Estimated by a model fitted to DFT

| crystal | space group | case | functional | result |
|---|---|---|---|---|
| TiO2 | P42/mnm | +1 state of Re_i, rutile | ML-r2SCAN | kinetic barrier to long-range diffusion 1.57 eV |
| SiC | - | Ba on the Si site paired with a Si vacancy, q = +2, 3C | estimated r2SCAN | migration enthalpy 5.58 eV |
| Ti | P63/mmc | Mn(Ti) diffusing via V(Ti), hcp | surrogate r2SCAN | migration enthalpy 0.68 eV |
| HfO2 | P21/c | B atom at an interstitial site in charge state -1, monoclinic | surrogate HSE06 | migration barrier 1.71 eV |
| rock-salt TaC | Fm3̄m | vacancy-mediated vanadium diffusion on the carbon sublattice | ML-predicted r2SCAN meta-GGA | migration barrier 4.22 eV |
| WSe2 | P63/mmc | +1 state of the interstitial Hf atom, bulk 2H | surrogate r2SCAN | activation energy for migration 1.88 eV |
| Ge | - | Ba on the Ge site paired with a Ge vacancy carrying total charge +2, diamond-cubic | ML-HSE06 | energy barrier for diffusion (excluding formation) 2.41 eV |
| rutile GeO2 | - | Pt interstitial, q = +2 | estimated HSE06 | migration energy 1.27 eV |